compound  symmetry  functional  remark  result
amorphous As45Te22S17Se16  -  ML-r2SCAN+rVV10  a learned potential made the glass  Young's modulus 17.4 GPa
TeI$_3$Cl  Pmn2$_1$  ML-r2SCAN meta-GGA  -  modulus of elasticity in shear 3.71 GPa
MgZr$_2$TaCo$_8$  P6$_3$/mmc  ML-r2SCAN+D4  -  modulus of elasticity in shear 62 GPa
ReTiSr2Na5O10  Cm  ML-r2SCAN meta-GGA  -  estimated E$_g$ 2.43 eV